Surrogate-model predictions

CaGeN2(001)/HgF2(100) stack / surrogate r2SCAN+rVV10 / ideal work of separation (W_sep) 2.94 J/m^2
HfSi2(001)/In(110) stack / surrogate r2SCAN+rVV10 / ideal work of separation (W_sep) 1.5 J/m^2
Sc3InN(111)/Mg(10-11) stack / surrogate r2SCAN+rVV10 / ideal work of separation (W_sep) 2.04 J/m^2
Pb(001)/orthorhombic perovskite-type LaScO3(100) interface / surrogate r2SCAN+rVV10 (remark: this method failed a lab check: a work of adhesion's change between two substrates) / separation work 0.57 J/m^2
V(100)/VNi3(112) stack / surrogate r2SCAN+rVV10 / ideal work of separation (W_sep) 4.53 J/m^2
TiGa3(001)/NbFeSb(100) stack / surrogate r2SCAN+rVV10 (remark: this method failed a lab check: work of separation) / ideal work of separation (W_sep) 3.07 J/m^2
Sr2ZnN2(001)/Sr2Nb2O7(010) stack / surrogate r2SCAN+rVV10 / ideal work of separation (W_sep) 1.12 J/m^2
C2/c Ta2O5(100) on R-3 BaSnF6(01-12) / surrogate r2SCAN+rVV10 / ideal work of separation (W_sep) 0.81 J/m^2
Fm-3m Pt(111) on I4/mmm La2O2Te(101) / surrogate r2SCAN+rVV10 (remark: this method failed a lab check: work of separation) / ideal work of separation (W_sep) 1.15 J/m^2
AuSn(10-10)/Cr3C2(001) stack / surrogate r2SCAN+rVV10 / ideal work of separation (W_sep) 2.41 J/m^2
GaAs(110)/NdRhO3(001) stack / surrogate r2SCAN+rVV10 / ideal work of separation (W_sep) 1.69 J/m^2
Al(111)/Ga2O3(010) (β-gallia type) interface / surrogate r2SCAN+rVV10 (remark: this method failed a lab check: a work of adhesion's change between two substrates) / separation work 2.19 J/m^2
hexagonal C(0001)/YCo5(0001) stack / surrogate r2SCAN+rVV10 / ideal work of separation (W_sep) 1.13 J/m^2
Cd(0001)/c-BN(110) stack / surrogate r2SCAN+rVV10 (remark: this method failed a lab check: work of separation) / ideal work of separation (W_sep) 0.45 J/m^2
Nb6C5(11-1)/Ru(10-11) stack / surrogate r2SCAN+rVV10 / ideal work of separation (W_sep) 4.36 J/m^2
fcc Co(111)/Nb3Ge(111) stack / surrogate r2SCAN+rVV10 / ideal work of separation (W_sep) 3.64 J/m^2
LaZn(110)/TlCl(110) stack / surrogate r2SCAN+rVV10 (remark: this method failed a lab check: work of separation) / ideal work of separation (W_sep) 1.18 J/m^2
Ir(111)/ThRh3(110) stack / surrogate r2SCAN+rVV10 / ideal work of separation (W_sep) 4.41 J/m^2
LaMg2(111)/BaCO3(001) stack / surrogate r2SCAN+rVV10 (remark: this method failed a lab check: work of separation) / ideal work of separation (W_sep) 0.87 J/m^2
Mn2Au(110)/Nb3Si2(100) stack / surrogate r2SCAN+rVV10 / ideal work of separation (W_sep) 3.05 J/m^2
Rh(100)/YB2(10-11) stack / surrogate r2SCAN+rVV10 / ideal work of separation (W_sep) 4.32 J/m^2
P4/mmm FePt(101) on Pnma Co2Si(101) / surrogate r2SCAN+rVV10 / ideal work of separation (W_sep) 4.12 J/m^2
ZrN(100)/TiCoSb(110) stack / surrogate r2SCAN+rVV10 (remark: this method failed a lab check: work of separation) / ideal work of separation (W_sep) 1.94 J/m^2
P4/nmm LaOF(101) on R-3c Al2O3(11-23) / surrogate r2SCAN+rVV10 / ideal work of separation (W_sep) 1.55 J/m^2